crystal; space group; system; functional; work function [eV]
Co2 N1 Zr6; #12; (10-1) face; ML-r2SCAN meta-GGA; 3.7